According to ML-r²SCAN+rVV10, K5CsBr6 in C2/m has a hole effective mass mh* of 4 m₀. At the ML-r²SCAN+rVV10 level, AlInMgS4 in P4122, No. 91 shows a hole effective mass mh* of 1.3 m₀. At the ML-DFT (r2SCAN) level, Ba2O8Sr3Te in P21/c, No. 14 shows a hole effective mass mh* of 6 m₀. At the ML-r²SCAN+rVV10 level, CrSe3Y in R3, No. 146 shows a hole effective mass mh* of 0.9 m₀. According to ML-r²SCAN+rVV10, Mg3Cd2In3Ga2Te10 in Pm has a hole effective mass mh* of 0.9 m₀. According to ML-r²SCAN+U, Mn3O6Sr in Cc, No. 9 has a hole effective mass mh* of 9 m₀. At the ML-r²SCAN+rVV10 level, ordered SiTe1.5Se0.5 in Cm, No. 8 shows a hole effective mass mh* of 1.1 m₀. According to ML-DFT (r2SCAN), ordered Mg0.25Zn0.1875Cd0.5625S in P21, No. 4 has a hole effective mass mh* of 1.5 m₀. According to ML-r²SCAN+rVV10, CdMgTe3Zn in Pa-3, No. 205 has a hole effective mass mh* of 0.8 m₀. At the ML-DFT (r2SCAN) level, Al2As3N3O18 in C2/c shows a hole effective mass mh* of 13 m₀. According to ML-r²SCAN+rVV10, Ag2Br4Sr in P42mc, No. 105 has a hole effective mass mh* of 1.5 m₀. According to ML-DFT (r2SCAN), BaNa3SrY5PaS13 in P4/mmm has a hole effective mass mh* of 19 m₀.